Machine-learning estimates for materials that may not exist.

We ran ML-r²SCAN+rVV10 on Cs₂SrZn₂Se₄ (C2/m) and found that its mean electron mass is 0.3 m_e. We ran ML-r²SCAN+U+rVV10 on KIn₂MnBr₆ (P-1) and found that its mean electron mass is 4 m_e. We ran ML-r²SCAN+rVV10 on (NH₄)₂ReI₆ (P4/mnc) and found that its mean electron mass is 1.4 m_e. We ran ML-r²SCAN on Sr₄TeW₃O₁₂ (C2/m) and found that its mean electron mass is 2.2 m_e. We ran ML-r²SCAN on MgScAlO₄ (R3m) and found that its mean electron mass is 1.7 m_e. When KSc5Se8 (I4/mcm) is calculated with ML-r²SCAN+rVV10, the mean electron mass is 0.8 m_e. We ran ML-r²SCAN on BaAc₂H₈ (Immm) and found that its mean electron mass is 0.8 m_e. We ran ML-r²SCAN on BaSn(PO₄)₂ (C2/m) and found that its mean electron mass is 0.7 m_e. When Sr2TiGe2O8 (P4bm) is calculated with ML-r²SCAN, the mean electron mass is 3 m_e. We ran ML-r²SCAN+U on V2Zn2GePb3O12 (C2/c) and found that its mean electron mass is 3 m_e. When NaCaBi (P-62m) is calculated with ML-r²SCAN+rVV10, the mean electron mass is 0.10 m_e. When Bi₄OTe₃IF₃ (Cm) is calculated with ML-r²SCAN+rVV10, the mean electron mass is 0.3 m_e.